Estimates, from a fitted model

Columns: ML-estimated modulus of rigidity [GPa]; ML-estimated Young's modulus [GPa]
LuMg2: 26.7 66
Ta0.4Zr0.6C0.98: 201 482
K2GeTeO6: 39.8 102
Sm2Sc2Si3O12: 69 187
Mn5Co3: 79 204
Zn3AsP4: 42.7 111
CdOsO3: 65 176
Ni0.7V0.3: 92 244
Rb2Ta3Cl17: 5.6 14.4
sodium triselenide: 11.0 28.3
iodine trifluoride (Cmc21): 8.8 22.6
PrSi0.75B5.12: 105 252
LaFeSi2: 66 165
Al3As1.31P1.69: 46.6 116
Nd2CaAl2O7: 107 257
Ga0.04Cu2Ge0.96Se3: 22.1 56
La2N1.7243O1.3007: 52 138
Hf3Zr3Si4C2: 109 267
EuH3: 29.1 71
TeRh2Mo: 58 158
Fe3C2: 99 252
Hf3Ti6Ge4C5: 113 275
NiPtO3: 82 216
Zr5V3FeO13: 80 206